At the ML-r2SCAN level, Mg2AsN3 [Cmc21] shows an electron band mass of 0.30 m_e.
At the ML-r²SCAN+U level, LaBiCr2O6 [R3] shows an electron band mass of 0.81 m_e.
At the ML-r²SCAN, without spin-orbit coupling, over all directions level, Cu2Al2OS3 [P-1] shows an electron band mass of 0.32 m_e.
According to ML-r²SCAN+U+rVV10, TlVCl3 [P6_3/mmc] has an electron band mass of 1.39 m_e.
At the ML-r2SCAN level, Rb2Se [Pnma] shows an electron band mass of 0.29 m_e.
According to ML-r²SCAN+rVV10, Cs3Sr2Cl9 [P3m1] has an electron band mass of 5.6 m_e.
At the ML-HSE06 with spin-orbit coupling where it matters, over all directions level, Y4Si3O12 [P2_13] (carriers: electrons) shows an electron band mass of 0.63 m_e.
According to ML-r2SCAN, Ra2AgInO4 [P4/mmm] has an electron band mass of 0.40 m_e.
At the ML-r2SCAN level, SrGeF6 [Fm-3m] shows an electron band mass of 0.68 m_e.
According to ML-r2SCAN, MgAl2GeO6 [R3] has an electron band mass of 0.41 m_e.
According to ML-r2SCAN, SrBi2O6 [Fddd] has an electron band mass of 0.41 m_e.
According to ML-r²SCAN+rVV10, BiGaF8 [C2/m] has an electron band mass of 0.93 m_e.
According to ML-r²SCAN+rVV10, NH4PbBr3 [Pnma] has an electron band mass of 0.52 m_e.
At the ML-r²SCAN+U level, Al2WO6 [Pnnm] shows an electron band mass of 1.54 m_e.
According to ML-r2SCAN, KAg2RhCl6 [R-3] has an electron band mass of 3.4 m_e.
At the ML-r²SCAN+rVV10 level, LaScBr2Cl4 [F-43c] shows an electron band mass of 12.5 m_e.